Estimates, from a fitted model

For each compound: ML-estimated refraction index; ML-estimated volume per atom [Å³]; ML-estimated enthalpy of formation from the elements [eV per atom]
Al$_{5}$Nd$_{3}$S$_{12}$ is 2.44 21.2 -1.76
Dy$_{3}$InO$_{6}$ is 1.95 14.34 -3.41
Pb$_{3}$Sr$_{2}$S$_{5}$O$_{20}$ is 1.80 13.19 -1.91
CdF$_{3}$H$_{4}$N is 1.49 9.72 -1.41
Ga$_{5}$La$_{3}$O$_{12}$ is 1.94 13.28 -2.85
Hg2.85Cd0.15N2O8 is 1.89 14.32 -0.47
TiCrNaGeO$_{6}$ is 2.03 11.15 -2.50
NiMg$_{0.97}$Fe$_{0.03}$SiO$_{4}$ is 1.77 9.91 -2.64
Sr2AlV2GeO9F is 1.87 12.58 -2.93
ErB4Co3O12 is 2.02 9.34 -2.33
Yb0.97Tm0.03I3 is 2.18 41.7 -1.53
NH$_{4}$ZnF$_{3}$ is 1.46 8.72 -1.49
Al$_{2}$Sr$_{2}$O$_{5}$ is 1.74 13.31 -3.37
MnAgF₃ is 1.60 13.44 -2.23